| compound | symmetry | method | Young's modulus [GPa] |
|---|---|---|---|
| Ge3FeAl5 | No. 164 | ML-r2SCAN meta-GGA | 122 |
| LiZr3Sn4 | No. 123 | ML-r2SCAN+rVV10 | 119 |